Crystal, Symmetry, Functional, Static dielectric constant
barium molybdenum nitride Ba3MoN4, "C2/c, no. 15", ML-r²SCAN, 16.9
titanium ruthenium nickel antimonide Ti2RuNiSb2, "I-42d, no. 122", ML-r²SCAN, 30.2
Tb3CuSnS7, P63, ML-r²SCAN and r²SCAN+rVV10, 15.0
Si2P2S, "I-43m, no. 217", ML-r²SCAN and r²SCAN+rVV10, 9.2
MgMn2Zn2Si2P2O14, "I-4m2, no. 119", "ML-r²SCAN+U, with HSE06's ε∞", 8.9
SrCo(SO4)2, "R-3, no. 148", ML-r²SCAN+U and HSE06, 9.3
cesium gadolinium mercury selenide CsGdHgSe3, "Cmcm, no. 63", ML-r²SCAN+rVV10 and PBEsol, 13.7
Tl4OIBr, "P2_1/m, no. 11", ML-r²SCAN, 19.4
SrAgSb, Pnma, ML-r²SCAN, 20.7
AlCo(CN)6, "P6_3mc, no. 186", ML-r²SCAN, 3.70
LuAlO3 (LuAP), "P6_3/mmc, no. 194", ML-r²SCAN, 16.1
SrCu(SO4)(OH)2, "P2_1/m, no. 11", ML-r²SCAN+rVV10 and HSE06, 7.6
GdYInAlO6, "P-1, no. 2", ML-HSE06, 19.9
SeC2, "P1, no. 1", ML-r²SCAN and r²SCAN+rVV10, 7.2
dysprosium copper sulfide DyCuS2, "Fm-3, no. 202", ML-r²SCAN and r²SCAN+rVV10, 14.4
actinium aluminum iridium oxide AcAlIrO6, "P312, no. 149", ML-HSE06, 17.6